# Approximate values from a learned model for real and hypothetical materials

Q: What does ML-hybrid DFT (HSE06) give for a Rb vacancy in H1 Rb1 S1 in Pnma, orthorhombic (remark: further charges may be stable)?
A: The E(0/-) - E_VBM is 0.87 eV.

Task: estimate the ML-DFT (r2SCAN) result for the (11-21) facet of In1 Ir1 Y1 in P-62m, hexagonal.
Answer: specific surface energy 1.23 J m-2

Q: What does ML-DFT (r2SCAN) give for Y2PdAu3Ge4 in P-4m2?
A: The shear elastic modulus is 22.4 GPa.

Task: estimate the ML model of the study of adsorption in HSE06+D4 (starting from r2SCAN+rVV10's structures) result for the (10-10) facet of Mg5 Se1 Te4 in P3m1, trigonal.
Answer: E_ads(O) from HSE06+D4 0.89 eV

Q: What does ML-DFT (r2SCAN) give for melt-quenched amorphous Si30.6P2.3O67.1 (remark: a learned potential made the glass)?
A: The ε(0) is 3.83.

Q: What does ML-r2SCAN+rVV10 give for Li1 Na1 O4 Te1 in I4/m, tetragonal?
A: The effective mass of electrons is 0.60 m_0.

Task: estimate the ML-r2SCAN+rVV10 result for double-layer ThS3 (remark: this method failed a lab check).
Answer: interlayer separation energy 0.279 J m-2

Q: What does ML-r2SCAN+rVV10 give for K2 O2 Pt1 in I4/mmm, tetragonal?
A: The compression modulus is 39.0 GPa.